# Properties predicted by machine learning for known or invented materials (not calculations)

| Compound | Space group | Theory | Static dielectric constant ε0 |
|---|---|---|---|
| MnInGeO5 | Pm | ML-r²SCAN+U, with HSE06's ε∞ | 10.8 |
| Mn2TiTcO6 | Pc | ML-r2SCAN | 33.6 |
| NaGa2N3 | P6_3/mmc | ML-r2SCAN | 10.7 |
| MgW2O7 | P21/c | ML-HSE06 | 7.9 |